A fitted model's guesses for real and hypothetical materials:

Formula & Space group & System & Method & Remark & Result \\
\hline
Sr2ZnUO6 & No. 14 & strontium monovacancy, growth conditions most conducive to defect formation & ML-r2SCAN with HSE06 band edges & further charges may be stable & formation energy with the Fermi level at midgap 2.0 eV \\
PdS2 & P-1 & interstitial H & an ML model of the study of a defect (r2SCAN+rVV10, against HSE06's band edges) & further charges may be stable & E_f(defect) at EF = (EV + EC)/2 for the most favorable chemical potentials 1.3 eV \\
LiTiIO6 & No. 148 & fluorine interstitial defect & an ML model of the study of a defect (r2SCAN, against HSE06's band edges) & further charges may be stable & E_f(defect) at EF = (EV + EC)/2 for the most favorable chemical potentials 2.8 eV \\
Zn2SnSiAs4 & I-4 & Al on Zn's site, in the growth that favours it most & ML-r2SCAN with HSE06 band edges & further charges may be stable & formation energy with the Fermi level at midgap 0.3 eV \\
GaAl7O12 & R-3 & interstitial Cl & an ML model of the study of a defect (r2SCAN, against HSE06's band edges) & further charges may be stable & E_f(defect) at EF = (EV + EC)/2 for the most favorable chemical potentials 8.7 eV \\
Ga2TeSe2 & No. 160 & gallium monovacancy, growth conditions most conducive to defect formation & ML-r2SCAN+rVV10 with HSE06 band edges & further charges may be stable & formation energy with the Fermi level at midgap 1.3 eV \\
CuInTe2 & I-42d & interstitial H & an ML model of the study of a defect (r2SCAN, against HSE06's band edges) & further charges may be stable & E_f(defect) at EF = (EV + EC)/2 for the most favorable chemical potentials 1.9 eV \\
Rb3Sb & P63/mmc & O on Sb's site, in the growth that favours it most & ML-r2SCAN+rVV10 with HSE06 band edges & further charges may be stable & formation energy with the Fermi level at midgap 0.9 eV \\
GaN & No. 186 & rubidium interstitial defect & an ML model of the study of a defect (r2SCAN, against HSE06's band edges) & further charges may be stable & E_f(defect) at EF = (EV + EC)/2 for the most favorable chemical potentials 8.5 eV \\
Ge3Si & No. 115 & bismuth incorporated on the germanium sublattice & an ML model of the study of a defect (r2SCAN, against HSE06's band edges) & further charges may be stable & E_f(defect) at EF = (EV + EC)/2 for the most favorable chemical potentials 1.4 eV \\
BaNiO2 & No. 63 & cerium incorporated on the barium sublattice, growth conditions most conducive to defect formation & ML-r2SCAN with HSE06 band edges & further charges may be stable & formation energy with the Fermi level at midgap 1.4 eV \\
GeSiO4 & No. 152 & bismuth incorporated on the germanium sublattice & an ML model of the study of a defect (r2SCAN, against HSE06's band edges) & further charges may be stable & E_f(defect) at EF = (EV + EC)/2 for the most favorable chemical potentials 2.2 eV \\